# Properties predicted by machine learning for possibly hypothetical materials (not simulated directly)

ML-r²SCAN gives AlIn on amorphous HfO2 (remark: a learned potential made the glass) a unrelaxed work of separation of 1.37 J/m².
ML-r²SCAN predicts that the interface between crystalline Ta₃ZrN₄ and amorphous HfSiO₄, with 4.5 interfacial O atoms per nm² (remark: a learned potential made the glass) has a unrelaxed work of separation of 3.13 J/m².